Estimates, from a fitted model

Columns: ML-estimated formation enthalpy [eV per atom]; ML-estimated thermal conductivity [W m⁻¹ K⁻¹]; ML-estimated melting point T_m [K]; ML-estimated atomic volume [Å³]
YbGe2 = -0.61 14 1291 20.8
ZrTi2O6 = -3.4 3.5 2164 10.95
MoRe0.005S1.995 = -1.0 80 1572 17.66
YbO3H3 = -2.1 3.5 1020 8.82
Cs2SnH6 = -0.17 1.3 559 20.6
EuSeI = -1.8 1.3 1301 32.4
MnSn = -0.09 8 1144 18.71
YbCd2 = -0.35 30 1012 25.6
P-3m1 LiBiTe2 = -0.54 0.71 1008 29.0
MnFe3Bi6O14 = -1.5 1.8 1212 14.32
K6I3BrO13 = -1.1 0.79 793 18.80
Cs3Rb(MoO4)2 = -2.2 1.1 1149 21.9
InIO = -1.3 2.8 1173 24.8
Na4PO5 = -2.4 2.4 1300 12.38
KTlF4 = -2.3 1.5 859 15.61
Cd2C6 = 0.55 36 1144 13.97
TmMg3 = -0.09 46 1086 24.1
Te0.89Se0.11 = -0.03 1.3 670 32.6
Sr2BeH18O12 = -1.5 1.5 673 8.64
CsRb2 = -0.04 26 329 98.0
NdKI4 = -1.6 0.53 837 43.4
Na4Gd3AsSe6S2 = -1.6 0.9 1244 24.8
SmIn2Cl9 = -1.8 0.72 643 27.6
Hf5Si3 = -0.8 18 2824 18.22
WSeBr4 = -0.52 1.0 523 30.5
Sn5Co2 = -0.11 9 1064 19.56
TmRe2 = -0.27 14 2825 18.14
HoMo2 = -0.01 24 2062 19.46
Fm-3m Ce0.99Gd0.01O2 = -3.8 11 2911 13.25
Hf4FeC3N7 = -1.0 5.8 1972 11.59
Rb6Yb2Ge2S3O19 = -2.3 2.2 1292 15.99
Pt51Hf14 = -1.0 22 2402 15.72